Surrogate-model predictions

Q: What does ML-estimated r2SCAN+rVV10 give for R-3m Ti5Al2C3(0001) on Cmcm CaAg(001)?
A: The work of separation (WoS) is 2.2 J/m2.

Q: What does ML-estimated r2SCAN+rVV10 give for a cubic LaMg2(110)/cubic TiN(100) stack?
A: The work of separation (WoS) is 1.65 J/m2.

Q: What does ML-estimated r2SCAN+rVV10 give for a cubic Ag(111)/orthorhombic LaFeO3(100) stack (remark: this method failed a lab check: work of separation)?
A: The work of separation (WoS) is 0.85 J/m2.

Task: estimate the ML-estimated r2SCAN+rVV10 result for a tetragonal Mo5Si3(100)/tetragonal Nb4O5(100) stack.
Answer: work of separation (WoS) 3.96 J/m2

Task: estimate the ML-estimated r2SCAN+rVV10 result for a cubic Ta(110)/tetragonal CoPt(001) stack.
Answer: work of separation (WoS) 5.96 J/m2

Q: What does ML-estimated r2SCAN+rVV10 give for a hexagonal MoP(10-10)/tetragonal W5Si3(100) stack?
A: The work of separation (WoS) is 2.38 J/m2.

Q: What does ML-estimated r2SCAN+rVV10 give for a rhombohedral Ba3P2O8(0001)/trigonal BaMg2Sb2(0001) stack?
A: The work of separation (WoS) is 0.53 J/m2.

Task: estimate the ML-estimated r2SCAN+rVV10 result for an orthorhombic YGe3(021)/cubic LaMg(110) stack.
Answer: work of separation (WoS) 2.22 J/m2

Q: What does ML-estimated r2SCAN+rVV10 give for a hexagonal YGa2(10-11)/hexagonal ZrTe(10-11) stack?
A: The work of separation (WoS) is 1.89 J/m2.

Q: What does ML-estimated r2SCAN+rVV10 give for a cubic SrPd2(110)/orthorhombic Ti3B4(001) stack?
A: The work of separation (WoS) is 2.95 J/m2.

Q: What does ML-estimated r2SCAN+rVV10 give for a tetragonal Na3PaF8(110)/monoclinic HfS3(001) stack?
A: The work of separation (WoS) is 0.16 J/m2.

Task: estimate the ML-estimated r2SCAN+rVV10 result for a tetragonal Hf5Te4(110)/TaN(11-20) (P-6m2) stack.
Answer: work of separation (WoS) 2.03 J/m2